monolayer HfSe2 on Zn(0001) by ML-r²SCAN+rVV10 -> unrelaxed work of separation 0.49 J/m²
Ca3Y4S8 (space group R-3m) by ML-r2SCAN -> estimated band gap 0.00 eV
K2Se3(100)/hexagonal MoS2(0001) by ML-r²SCAN+rVV10 (remark: this method failed a lab check) -> work of separation 0.21 J/m²
P2ScSr2 (space group #72) by ML-r²SCAN+rVV10 -> estimated band gap 0.00 eV
amorphous SiO2/HfO2 stack with an oxide layer whose cations are 75% germanium and 25% promethium by ML-r2SCAN (remark: a learned potential made the glass; this method failed a lab check; the HfO2 is largely crystalline) -> threshold shift -0.183 V
amorphous silicon aluminum oxynitride (Si0.67Al0.33O0.937N0.599) by an ML model of a learned potential -> density 2.75 g/cm³
interface between Au(001) and Al-ended 211 MAX-type Ti2AlN(0001) by ML-r²SCAN+rVV10 (remark: this method failed a lab check) -> work of separation 3.33 J/m²
MgF2(110) on top of BiOI(001) by ML-r²SCAN+rVV10 with HSE06 band edges -> valence offset (film less substrate) -4.39 eV
Fm-3m Rh(110) on Cmcm Sr3Sn2O7(100) by ML-r²SCAN+rVV10 with HSE06 band edges (remark: this method failed a lab check) -> electron barrier 0.73 eV
O8Pb2Ti3 (space group #12), H at an interstitial site (H_i) by ML-DD-RSH-CAM (remark: further charges may be stable) -> transition level above valence band (0/-1) 3.14 eV
amorphous magnesium scandium yttrium oxynitride (Mg0.49Sc0.45Y0.06O0.628N0.418) by ML-r2SCAN (remark: a learned potential made the glass) -> estimated gap with tail states 2.50 eV
F5Mg2O2 (space group #65), 300 K by ML-r2SCAN -> isotopically pure lattice thermal conductivity 6.0 W/(m K)
amorphous In70Li16Hf14 oxide by ML-r2SCAN (remark: a learned potential made the glass) -> static dielectric constant 16.3
Cs2F12K2PdTi (space group #137), (101)-oriented surface, from the bulk band edges by ML-r2SCAN -> ionization potential 7.28 eV
F8InMo2Sc (space group #164) by ML-r²SCAN+U (remark: without LO-TO splitting) -> highest zone-center phonon frequency 569 cm⁻¹
LiO10V4 (space group #1) by ML-r²SCAN+U -> hole mass 11.5 m_e